Estimates, from a fitted model

For each compound: ML-estimated smallest direct gap [electron-volts]; ML-estimated energy gap [eV]
Yb2HgSe4 (Pnma) 0.9 1.42
Ba2Zr2CN5 2.4 2.37
CaHoCuSe3 2.2 2.02
Rb2GeS4 3.3 2.85
Sb2Se2.68S0.32 1.2 1.18
BaAs2O6 6.0 5.01
Cd3S2F2 3.6 2.88
Ta0.1Hf0.5N0.5O1.9 3.5 3.19
Ge0.15STm0.85 1.4 1.23
HgBi4Pb2S9 (No. 12) 1.3 1.02
Ge0.07Sn0.93S 1.3 1.15
Ba2Ge6S3Se5 1.8 1.78
Tl2Ga2SeO3 2.6 2.46
RuSi3S3 1.8 1.77
LiSrErSe3 3.2 3.00
SrSbW2O8 4.0 3.56